Estimates, from a fitted model

For each compound: ML-estimated melting temperature [K]; ML-estimated formation energy [eV/atom]; ML-estimated linear thermal expansion coefficient [10⁻⁶/K]; ML-estimated bulk modulus K [GPa]
RbZrNO = 1700 -2.10 11.2 88
LiBr0.1Cl0.9 = 840 -2.09 45.1 33.2
CoAu<sub>2</sub> = 1300 0.09 16.6 168
K4HF5 = 850 -2.76 32.1 29.9
EuHO<sub>2</sub> = 1500 -2.60 10.9 97
SiCuC<sub>2</sub>O<sub>7</sub> = 980 -1.77 8.3 40.8
Al2Ru3SSe = 1600 -0.66 9.2 136
arsenic nitride = 880 0.16 16.7 49.9
K<sub>3</sub>YbF<sub>6</sub> = 1300 -3.55 20.6 38.0
PbO<sub>5</sub> = 600 -0.33 18.9 34.6
DyRuBr<sub>6</sub> = 750 -1.24 24.6 13.1
La4SnTe4 = 1900 -1.58 11.2 47.7
BaCu<sub>2</sub> = 960 -0.06 18.7 36.9
CaFe<sub>2</sub>ClF<sub>7</sub> = 990 -2.80 13.6 36.0
LaB<sub>3</sub>Br<sub>9</sub>Cl<sub>3</sub> = 420 -1.21 27.9 12.0
Ga<sub>3</sub>O<sub>2</sub> = 1100 -1.42 12.4 82
EuGeGa<sub>2</sub>Se<sub>6</sub> = 1200 -0.99 10.6 38.9
Mn<sub>2</sub>SiN<sub>4</sub> = 1600 -0.58 8.4 152
monoclinic gadolinium oxyorthosilicate (C2/c) = 2200 -3.66 7.6 112
Co<sub>2</sub>GeZr = 1800 -0.60 10.7 173
FeAs<sub>3</sub> = 1200 -0.21 10.5 116
BrO = 270 -0.07 47.1 8.9
gadolinium sesquicarbide = 2100 -0.38 10.6 122
rubidium hafnium chloride = 1100 -2.30 34.5 14.6